compound & method & remark & reversible work of separation per unit interface area [J/m²] \\
\hline
bilayer Bi3S4 & ML-r2SCAN+rVV10 & this method failed a lab check & 0.317 \\
2L-Au2Se3O10 & ML-r2SCAN+rVV10 & this method failed a lab check & 0.396 \\
bilayer OsTe2I2 & ML-r2SCAN+rVV10 & this method failed a lab check & 0.280 \\
2L-MgCl(OH) & ML-r2SCAN+rVV10 & this method failed a lab check & 0.381 \\
2L-Ti2SeTe & ML-r2SCAN+rVV10 & this method failed a lab check & 0.431 \\
2L-TiGaS4 & ML-r2SCAN+rVV10 & this method failed a lab check & 0.320 \\
2L-Re2AsTe2 & ML-r2SCAN+rVV10 & this method failed a lab check & 0.367 \\
2L-NbVTe2 & ML-r2SCAN+rVV10 & this method failed a lab check & 0.382 \\
2L-BiCl3 & ML-r2SCAN+rVV10 & this method failed a lab check & 0.192 \\
2L-ZnTeS3(H2S) & ML-r2SCAN+rVV10 & this method failed a lab check & 0.312 \\
2L-CdBr2 & ML-r2SCAN+rVV10 & this method failed a lab check & 0.185 \\
2L-PdS2 & ML-r2SCAN+rVV10 & this method failed a lab check & 0.400 \\
2L-MnS & ML-r2SCAN+rVV10 & this method failed a lab check & 0.381 \\
2L-GaTiSe & ML-r2SCAN+rVV10 & this method failed a lab check & 0.414 \\
2L-FeBr2 & ML-r2SCAN+rVV10 & this method failed a lab check & 0.214 \\
bilayer GaSe3 & ML-r2SCAN+rVV10 & this method failed a lab check & 0.290 \\